{"compound": "Cu1 La1 Sn1", "space_group": "P-6m2, #187", "method": "ML-r²SCAN", "permittivity at 633 nm (ε2)": 12.6}
{"compound": "Au5 Ga3 Mg4 Pb1 Ta1", "space_group": "P4/mmm, #123", "method": "ML-r²SCAN", "permittivity at 633 nm (ε2)": 22.4}
{"compound": "Ag5Y8", "space_group": "I-43m", "method": "ML-r²SCAN", "permittivity at 633 nm (ε2)": 16.3}
{"compound": "Ca9 Ga1 Sn2", "space_group": "P4/mmm, #123", "method": "ML-r²SCAN", "permittivity at 633 nm (ε2)": 17.7}
{"compound": "Al1 Nb6 Sb1", "space_group": "Pm-3, #200", "method": "ML-r²SCAN", "permittivity at 633 nm (ε2)": 26.7}
{"compound": "Co1 Fe3 Te8 V8", "space_group": "Pm, #6", "method": "ML-r²SCAN", "permittivity at 633 nm (ε2)": 16.1}
{"compound": "In2 Sr3 Zn1", "space_group": "Cmmm, #65", "method": "ML-r²SCAN", "permittivity at 633 nm (ε2)": 12.7}
{"compound": "ZrNb2Ga5", "space_group": "P4/m", "method": "ML-r²SCAN", "permittivity at 633 nm (ε2)": 21.3}
{"compound": "F6 K5", "space_group": "C2/m, #12", "method": "ML-r²SCAN", "permittivity at 633 nm (ε2)": 0.1}
{"compound": "CoZn2O6", "space_group": "P-31m", "method": "ML-r²SCAN+U", "permittivity at 633 nm (ε2)": 9.6}
{"compound": "Au2 In1 Pd1", "space_group": "F-43m, #216", "method": "ML-r²SCAN", "permittivity at 633 nm (ε2)": 2.5}
{"compound": "Nb1 Rh1 Si2", "space_group": "P42/mmc, #131", "method": "ML-r²SCAN", "permittivity at 633 nm (ε2)": 24.1}
{"compound": "Al12 Ca1", "space_group": "I4/mmm, #139", "method": "ML-r²SCAN", "permittivity at 633 nm (ε2)": 30.0}
{"compound": "Al4 La1 Ni1", "space_group": "Pmma, #51", "method": "ML-r²SCAN", "permittivity at 633 nm (ε2)": 28.0}
{"compound": "Tb3Ni6Ga2", "space_group": "Im-3m", "method": "ML-r²SCAN", "permittivity at 633 nm (ε2)": 27.1}
{"compound": "Ti3Lu3O", "space_group": "Fd-3m", "method": "ML-r²SCAN", "permittivity at 633 nm (ε2)": 19.5}
{"compound": "Fe3 Ga2 Zr2", "space_group": "C2/m, #12", "method": "ML-r²SCAN", "permittivity at 633 nm (ε2)": 21.6}
{"compound": "Mo5 Sb1 V6", "space_group": "Immm, #71", "method": "ML-r²SCAN", "permittivity at 633 nm (ε2)": 31.3}
{"compound": "ordered Te1.5S4.5AsP2Pd9", "space_group": "C2/m, #12", "method": "ML-r²SCAN", "permittivity at 633 nm (ε2)": 17.6}
{"compound": "Mn1 Ni4 Si1", "space_group": "P4/mmm, #123", "method": "ML-r²SCAN", "permittivity at 633 nm (ε2)": 20.2}
{"compound": "Ni2RhSe6", "space_group": "P3m1", "method": "ML-r²SCAN+rVV10", "permittivity at 633 nm (ε2)": 21.7}
{"compound": "Ca1 Cr4 S8", "space_group": "C2, #5", "method": "ML-r²SCAN+rVV10", "permittivity at 633 nm (ε2)": 3.1}
{"compound": "Rh2ZrB", "space_group": "Cmcm", "method": "ML-r²SCAN", "permittivity at 633 nm (ε2)": 24.2}
{"compound": "Ni3 Sc1 Zn2", "space_group": "P4/mmm, #123", "method": "ML-r²SCAN", "permittivity at 633 nm (ε2)": 15.9}